Estimated by a model fitted to DFT

{"formula": "cubic PrB6 (111) on a rhombohedral MgTiO3 (0001) substrate", "xc": "ML-predicted r2SCAN+rVV10", "remark": "this method failed a lab check: work of separation", "work of separation W_sep [J m-2]": 0.8}
{"formula": "cubic Ni (111) on a cubic NdPdBi (110) substrate", "xc": "ML-predicted r2SCAN+rVV10", "remark": "this method failed a lab check: work of separation", "work of separation W_sep [J m-2]": 2.5}
{"formula": "Pm-3m MgAg(110) on P63/mmc Co(10-10)", "xc": "ML-predicted r2SCAN+rVV10", "work of separation W_sep [J m-2]": 2.7}
{"formula": "orthorhombic Ru2Si (010) on an orthorhombic ZnSiN2 (010) substrate", "xc": "ML-predicted r2SCAN+rVV10", "remark": "this method failed a lab check: work of separation", "work of separation W_sep [J m-2]": 2.6}
{"formula": "rhombohedral CaCO3 (10-14) on an orthorhombic Ta3N5 (001) substrate", "xc": "ML-predicted r2SCAN+rVV10", "work of separation W_sep [J m-2]": 1.3}
{"formula": "I41/a BaMoO4(112) on F-43m BN(110)", "xc": "ML-predicted r2SCAN+rVV10", "work of separation W_sep [J m-2]": 1.1}
{"formula": "hexagonal Os (10-10) on a cubic CsPbBr3 (110) substrate", "xc": "ML-predicted r2SCAN+rVV10", "remark": "this method failed a lab check: work of separation", "work of separation W_sep [J m-2]": 1}
{"formula": "Im-3m W(100) on P63/mmc Be(10-10)", "xc": "ML-predicted r2SCAN+rVV10", "work of separation W_sep [J m-2]": 4.7}
{"formula": "orthorhombic Ru2Si (001) on an orthorhombic BiGaO3 (100) substrate", "xc": "ML-predicted r2SCAN+rVV10", "remark": "this method failed a lab check: work of separation", "work of separation W_sep [J m-2]": 1.8}
{"formula": "Cmcm LaRh(010) on Pnma LaAsTe(001)", "xc": "ML-predicted r2SCAN+rVV10", "remark": "this method failed a lab check: work of separation", "work of separation W_sep [J m-2]": 1.3}
{"formula": "orthorhombic Ni2Si (001) on a hexagonal MnSb (10-10) substrate", "xc": "ML-predicted r2SCAN+rVV10", "work of separation W_sep [J m-2]": 2.3}
{"formula": "La (001) on top of NbN (110)", "xc": "ML-predicted r2SCAN+rVV10", "remark": "this method has passed no lab check, and failed one on pairs that react", "work of separation W_sep [J m-2]": 3.1}
{"formula": "orthorhombic Cu2SnTe3 (010) on an orthorhombic SrZrO3 (010) substrate", "xc": "ML-predicted r2SCAN+rVV10", "remark": "this method failed a lab check: work of separation", "work of separation W_sep [J m-2]": 0.5}
{"formula": "Pm-3m TiRu(100) on Im-3m Na(100)", "xc": "ML-predicted r2SCAN+rVV10", "work of separation W_sep [J m-2]": 1.4}
{"formula": "W (100) [Im-3m] on an orthorhombic IrSi (010) substrate", "xc": "ML-predicted r2SCAN+rVV10", "work of separation W_sep [J m-2]": 4.6}
{"formula": "P-6m2 WN(10-10) on Pnma SrHfO3(001)", "xc": "ML-predicted r2SCAN+rVV10", "remark": "this method failed a lab check: work of separation", "work of separation W_sep [J m-2]": 1.4}